{"formula": "4H-SiC (000-1)–NbPtSi interface", "xc": "ML-r2SCAN with HSE06 band edges", "remark": "this method failed a lab check", "electron barrier [eV]": 1.11}
{"formula": "Rb3Tl2Fe3Si3Se3O21", "sg": "P-1", "xc": "ML-DFT-r2SCAN", "remark": "without LO-TO splitting", "top optical phonon [cm⁻¹]": 1025}